# Approximate values from a learned model for possibly hypothetical materials (not calculations)

Formula & Symmetry & Method & Result \\
\hline
(NO)2(S2O7) & C2/c, no. 15 & ML-r2SCAN+rVV10 & mass per unit volume 2.24 g/cm³ \\
YCoAs4 & Cmcm, no. 63 & ML-r2SCAN & lowest free-carrier plasma energy 1.79 eV \\
MgCuAl3 & Pnma, no. 62 & ML-r2SCAN & reflectivity at 550 nm 74.9 % \\
Sr16V3ZnPt12 & C2/m, no. 12 & ML-r2SCAN & ΘD 179 K \\
Sc2ZrPr4Ge4 & Immm, no. 71 & ML-r2SCAN & imaginary part of the interband dielectric function at 2 eV 17.9 \\
Hg2Zn2OCl6 & Fd-3m, no. 227 & ML-r2SCAN & largest phonon frequency in the Brillouin zone 517 1/cm \\
Nd6Mg3Mn2GeO18 & P2/m, no. 10 & ML-r2SCAN+U & ΘD 542 K \\
Sc3Ir2Ga4 & Pmm2, no. 25 & ML-r2SCAN & volume-normalised absorption cross-section of a small spherical particle in water over 700–1350 nm 5.17 μm²/μm³ \\